At the ML-r²SCAN+D4 level, TbSiS3(101) (P21/c, No. 14) shows a surface formation energy of 0.53 J m-2. At the ML-r2SCAN meta-GGA level, Ga2WN4(110) (P4122, No. 91) shows a surface formation energy of 1.18 J m-2. According to ML-r2SCAN meta-GGA, Ge4NbP5(110) (I4/m, No. 87) has a surface formation energy of 0.43 J m-2. According to ML-r2SCAN meta-GGA, the (101) surface of Mo2Ni3Pt3 (Immm) has a surface formation energy of 2.43 J m-2.